Properties predicted by machine learning

BiKCsF6 (P-31c) | ML-r2SCAN | effective hole mass 16.6 m0
IrRbCs2F6 (Fm-3m) | ML-r²SCAN+rVV10 | effective hole mass 28.1 m0
WCuHg2O6 (P21/c) | ML-r2SCAN | effective hole mass 4.1 m0
Mn2Ce5Cl9 (Pnma) | ML-r²SCAN+U | effective hole mass 11.2 m0
Zn4IF7 (Cmcm) | ML-r2SCAN | effective hole mass 1.83 m0
CuLiF3 (Immm) | ML-r2SCAN | effective hole mass 7.5 m0
CaLa2S4 (calcium lanthanum sulfide) (Pcca) | ML-r²SCAN+rVV10 | effective hole mass 1.27 m0
Cs3Ge2Br7 (Cm) | ML-r²SCAN+rVV10 | effective hole mass 0.204 m0